Estimated by a model fitted to DFT

ML-estimated r²SCAN+rVV10 predicts that I4/mmm MoSi2(001) on Pnma CoB(001) has a work of separation of 4.44 J/m².

ML-estimated r²SCAN+rVV10 predicts that Fm-3m Pb(110) on R-3m RbErO2(10-14) (remark: this method failed a lab check: work of separation) has a work of separation of 0.58 J/m².

ML-estimated r²SCAN+rVV10 gives BeO(0001)A on K$_2$S(111) a work of separation of 0.91 J/m².

ML-estimated r²SCAN+rVV10 predicts that P-6m2 WN(0001) on Pnnm CrB4(001) has a work of separation of 6.68 J/m².

ML-estimated r²SCAN+rVV10 predicts that HoMg(110) on ZrW$_2$(110) has a work of separation of 3.41 J/m².

ML-estimated r²SCAN+rVV10 gives SnO$_2$(110) (rutile type) with a Ba(110) overlayer (remark: this method failed a lab check: a work of adhesion's change between two substrates) a work of separation of 2.44 J/m².

ML-estimated r²SCAN+rVV10 predicts that P-31c Ti6O(10-10) on Fm-3m LaH2(111) has a work of separation of 2.21 J/m².

ML-estimated r²SCAN+rVV10 predicts that Fm-3m LaS(100) on I4/mmm Cs2HgO2(101) (remark: this method failed a lab check: work of separation) has a work of separation of 0.77 J/m².

ML-estimated r²SCAN+rVV10 predicts that Fm-3m Ir2P(110) on C2/m As2Te3(201) (remark: this method failed a lab check: work of separation) has a work of separation of 1.57 J/m².

ML-estimated r²SCAN+rVV10 gives Ca$_3$V$_2$O$_8$(100) on KAgO(110) a work of separation of 0.8 J/m².

ML-estimated r²SCAN+rVV10 gives Pd$_3$S(001) on TaC(100) a work of separation of 2.22 J/m².

ML-estimated r²SCAN+rVV10 predicts that BN(0001) (layered boron nitride structure) with a W(110) overlayer (remark: this method failed its lab check) has a work of separation of 0.94 J/m².

ML-estimated r²SCAN+rVV10 gives La$_3$TaO$_7$(100) on NaMgF$_3$(101) a work of separation of 0.83 J/m².

ML-estimated r²SCAN+rVV10 predicts that Co$_2$B(101) on Rh(100) has a work of separation of 4.8 J/m².

ML-estimated r²SCAN+rVV10 gives MnGa(001) on Pd$_{20}$Te$_7$(01-12) a work of separation of 3.38 J/m².

ML-estimated r²SCAN+rVV10 gives PrHg(100) on TiAl$_3$(101) a work of separation of 2.77 J/m².